Machine-learning estimates, not calculations

Q: What does ML-estimated HSE06 give for lithium at a hafnium site paired with a vacancy on the hafnium site in monoclinic HfO2 (space group P21/c) (remark: shallow levels aren't counted)?
A: The E(-4/-5) − E_VBM is 2.56 eV.